Estimated by a model fitted to DFT

trigonal Nd2O2Se(0001) with an orthorhombic ZrTe5(010) overlayer was studied in ML-estimated r2SCAN+rVV10 (remark: this method failed a lab check: work of separation), where its work of interfacial separation equals 0.4 J m-2. Within ML-estimated r2SCAN+rVV10, Pnma SrH2(011) on P3121 GaPO4(0001) is found to have a work of interfacial separation of 1.9 J m-2. Within ML-estimated r2SCAN+rVV10, cubic Nb3Ge(111) with a cubic LaPb3(111) overlayer is found to have a work of interfacial separation of 2.34 J m-2. AuCu3-type TmIn3(110) with a cubic Laves phase YPt2(110) overlayer was studied in ML-estimated r2SCAN+rVV10, where its work of interfacial separation equals 2.97 J m-2. Within ML-estimated r2SCAN+rVV10, orthorhombic antiperovskite Sr3SiO(100) with a C15 YRh2(110) overlayer (remark: this method failed a lab check: work of separation) is found to have a work of interfacial separation of 2.2 J m-2. cubic BaZrO3(110) with a L12 CuAu3(100) overlayer was studied in ML-estimated r2SCAN+rVV10 (remark: this method failed a lab check: work of separation), where its work of interfacial separation equals 1.18 J m-2. Al3Sc(111) on a LiYF4(112) substrate was studied in ML-estimated r2SCAN+rVV10 (remark: this method failed a lab check: a work of adhesion's change between two substrates), where its work of separation (WoS) equals 0.49 J m-2. Within ML-estimated r2SCAN+rVV10, tetragonal W5Si3(110) with an α-Pt2Si(112) overlayer is found to have a work of interfacial separation of 3.67 J m-2. P63/mmc Ru(0001) on C2/m NbAs2(20-1) was studied in ML-estimated r2SCAN+rVV10, where its work of interfacial separation equals 3.59 J m-2. Sr(001) on a ZrSi(111) substrate was studied in ML-estimated r2SCAN+rVV10 (remark: this method has passed no lab check, and failed one on pairs that react), where its work of separation (WoS) equals 1.46 J m-2. orthorhombic ScAlN2(110) [wurtzite (10-10)] with a cubic TiN(100) overlayer was studied in ML-estimated r2SCAN+rVV10 (remark: this method failed a lab check: work of separation), where its work of interfacial separation equals 1.51 J m-2. Within ML-estimated r2SCAN+rVV10, orthorhombic KAuO2(010) with a tetragonal CuAu(001) overlayer (remark: this method failed a lab check: work of separation) is found to have a work of interfacial separation of 0.33 J m-2. Be(0001) on a rutile-structured GeO2(110) substrate was studied in ML-estimated r2SCAN+rVV10 (remark: this method failed a lab check: a work of adhesion's change between two substrates), where its work of separation (WoS) equals 1.19 J m-2. cubic PbS(111) with a cubic CoGa(110) overlayer was studied in ML-estimated r2SCAN+rVV10 (remark: this method failed a lab check: work of separation), where its work of interfacial separation equals 0.84 J m-2. Within ML-estimated r2SCAN+rVV10, P213 CoSi(111) on Pnnm CrB4(001) is found to have a work of interfacial separation of 4.03 J m-2. Within ML-estimated r2SCAN+rVV10, hexagonal Na3P(10-10) with a hexagonal Zr(0001) overlayer (remark: this method failed a lab check: work of separation) is found to have a work of interfacial separation of 1.21 J m-2. Within ML-estimated r2SCAN+rVV10, monoclinic BiO2(111) with a cubic MgAu(110) overlayer (remark: this method failed a lab check: work of separation) is found to have a work of interfacial separation of 3.94 J m-2. Within ML-estimated r2SCAN+rVV10, Cd(0001) on Mo2N(101) (anti-anatase structure) (remark: this method has passed no lab check, and failed one on pairs that react) is found to have a work of separation (WoS) of 1.77 J m-2. Within ML-estimated r2SCAN+rVV10, Be(0001) on a TiC(110) substrate (remark: this method has passed no lab check, and failed one on pairs that react) is found to have a work of separation (WoS) of 4.54 J m-2. trigonal MgBr2(0001) with a cubic HfRu(111) overlayer was studied in ML-estimated r2SCAN+rVV10 (remark: this method failed a lab check: work of separation), where its work of interfacial separation equals 0.51 J m-2. Within ML-estimated r2SCAN+rVV10, cubic TmMg(110) with a hexagonal WC(10-11) overlayer is found to have a work of interfacial separation of 3.34 J m-2. Within ML-estimated r2SCAN+rVV10, fluorite-type PrH2(110) with an orthorhombic YGe(010) overlayer is found to have a work of interfacial separation of 1.49 J m-2. Within ML-estimated r2SCAN+rVV10, orthorhombic Si2N2O(110) with a bcc Cs(110) overlayer (remark: this method failed a lab check: work of separation) is found to have a work of interfacial separation of 1.15 J m-2. Within ML-estimated r2SCAN+rVV10, P63/mmc MgMoN2(10-12) on P4/nmm SrHBr(001) is found to have a work of interfacial separation of 0.56 J m-2.